Estimated by a model fitted to DFT

Calculations on Se(i) in charge state 0 in HfO2 (polar orthorhombic) with surrogate r2SCAN yield an activation energy for migration of 1.02 eV. Calculations on Mg on the Si site beside B in place of one C atom in 4H-SiC with ML-HSE06 (remark: shallow levels aren't counted) yield a (+2/+1) level measured from the valence band maximum of 0.11 eV.